| formula | symmetry | system | functional | remark | result |
|---|---|---|---|---|---|
| monoclinic AgCaNi | C2/m | neutral nickel vacancy defect, Ni-rich growth conditions | ML-r2SCAN meta-GGA | - | formation energy 0.51 eV |
| monolayer WSSe (S side down) supported on Al(110) | - | - | ML-r2SCAN+rVV10 | - | unrelaxed work of separation 0.59 J/m² |
| In0.25Al0.3125Ga0.4375As/InP on In0.625Al0.375As(001) | - | - | ML-HSE06 + SOC | this method failed a lab check | electron barrier from the first layer into the second -0.07 eV |
| Zr(0001) on SiC(10−10) (4H structure) | - | - | ML-r2SCAN+rVV10 with HSE06 band edges | - | electron barrier 1.47 eV |
| monoclinic Ca8O40SiTi15 | Cm | - | ML-DD-r2SCANH with spin-orbit coupling | - | estimated band gap 5.33 eV |
| a-SiO2/a-HfO2 interface with Ge–Pb oxide interlayer (cation ratio 75:25) | - | - | ML-r2SCAN meta-GGA | a learned potential made the glass; this method failed a lab check; the HfO2 is largely crystalline | threshold shift -0.412 V |
| tetragonal CsN4TaW | I-4 | - | ML-r2SCAN+rVV10 | - | formation energy -0.84 eV/atom |
| Cs(100) [Im-3m]/LiF(100) [Fm-3m] Schottky contact | - | - | ML-r2SCAN+rVV10 with HSE06 band edges | this method failed a lab check | electron barrier 3.74 eV |
| orthorhombic Ba2O5RbSb | Immm | - | ML-r2SCAN meta-GGA | - | electron effective mass 0.49 m_e |
| ZnTe0.5S0.5–In0.3125Ga0.6875As0.8125P0.1875 heterointerface on a (001) ZnS0.8125Te0.1875 substrate | - | - | ML-HSE06 + SOC | this method failed a lab check | hole barrier from the first layer into the second -0.41 eV |
| monoclinic Rb3ScSe6Y2 | C2/m | - | ML-r2SCAN meta-GGA | - | hole mass 0.69 m_e |
| cubic AlMn3(111) slab | Fm-3m | - | ML-r2SCAN meta-GGA | - | adsorption energy of N by r2SCAN -1.50 eV |
| film of CoGe(100) [C2/m] on BaAgSb(10-10) [P63/mmc], lattice match 2 | - | - | ML-r2SCAN+rVV10 | this method failed a lab check | work of separation 1.28 J/m² |
| amorphous S60La40 oxide | - | - | ML-r2SCAN meta-GGA | a learned potential made the glass | static dielectric constant 10.8 |
| film of Cu(111) [Fm-3m] on RbI(100) [Fm-3m], lattice match 3 | - | - | ML-r2SCAN+rVV10 | this method failed a lab check | work of separation 0.44 J/m² |
| rhombohedral Ca5S6 | R-3m | neutral sulfur vacancy defect, S-rich growth conditions | ML-r2SCAN+rVV10 | - | formation energy 0.96 eV |
| triclinic Al4Sb4SiSn | P1 | - | ML-r2SCAN+rVV10 | - | estimated band gap 1.11 eV |
| In0.1875Al0.0625Ga0.75As–Zn0.4375Cd0.1875Mg0.375S heterointerface on a (001) GaAs substrate | - | - | ML-HSE06 + SOC | this method failed a lab check | hole barrier from the first layer into the second 1.88 eV |
| a-Si0.53Sr0.39Ti0.04Sc0.04O1.59 | - | - | an ML model of a learned potential | - | density 3.34 g/cm³ |
| As4S4 | P21/c | interstitial Ni | an ML model of the study of a defect (r2SCAN+rVV10, against HSE06's band edges) | further charges may be stable | defect's formation energy in mid-gap, under the growth that favours it 1.42 eV |
| Tl(0001)/Hf-terminated orthorhombic perovskite-type SrHfO3(101) | - | - | ML-r2SCAN+rVV10 with HSE06 band edges | - | electron barrier 2.36 eV |
| monoclinic AsO3Ru3Te3Tl | Pm | neutral ruthenium vacancy defect, Ru-rich growth conditions | ML-r2SCAN meta-GGA | - | formation energy 1.10 eV |
| amorphous Al52Y37Si11 oxynitride with 50% N | - | - | ML-r2SCAN+rVV10 | a learned potential made the glass | formation energy -2.43 eV/atom |
| monoclinic Ge3In2Sb2(10-1) slab | Pm | - | ML-r2SCAN+rVV10 | - | surface energy 0.68 J/m2 |
| triclinic ErI4Na | P-1 | - | ML-r2SCAN and r2SCAN+rVV10 | - | static dielectric constant 7.1 |
| monoclinic AlBe2In3S8 | P21/c | - | ML-r2SCAN meta-GGA | - | electron effective mass 0.44 m_e |
| Pb4Ru3GeO12 | R3m | (0001) surface | ML-r2SCAN meta-GGA | - | surface energy 0.83 J/m2 |
| a-HfSiO4 with a Ta overlayer | - | - | ML-r2SCAN meta-GGA | a learned potential made the glass; this method failed a lab check | effective work function 4.11 eV |
| ThMoO4(TeO3) | P21/c | - | ML-r2SCAN meta-GGA | - | estimated band gap 3.40 eV |
| hexagonal KNb6S8 | P-6 | - | ML-DFT (PBEsol) | - | shear modulus 64 GPa |
| monoclinic Bi2Ni10P3Sc10Zr3 | P2 | - | ML-r2SCAN+rVV10 | - | estimated band gap 0.00 eV |
| trigonal GaGeMgN3 | P3m1 | - | ML-r2SCAN meta-GGA | - | formation energy -0.60 eV/atom |